These notes report only estimates from a machine-learned model of what the named methods would give, not calculations or measurements. Some random noise has been added.

For the binding energy of the complex (isolated defects minus complex) for neutral defects for Ni in an interstitial position adjacent to vanadium in an interstitial position in diamond cubic silicon (Fd-3m), the estimated HSE06 value is about 0.9 eV.
The entry for substitutional Sn on the In site paired with substitutional As on the P site in InP records the estimated HSE06 binding energy Eb (neutral pair from neutral constituents, energy cost of separating the pair) as 0.32 eV.
Property: binding energy of the complex (positive if bound) for neutral defects; system: the Sn–N complex (Sn_Al–N_O) in alpha-aluminum(III) oxide; estimated HSE06 value: 5.5 eV.
Next is one zinc atom in an interstitial position at the Si(100) face beneath a layer of Ti (remark: an idealized interface), where estimated r2SCAN puts the segregation energy per dopant atom at -2.2 eV.
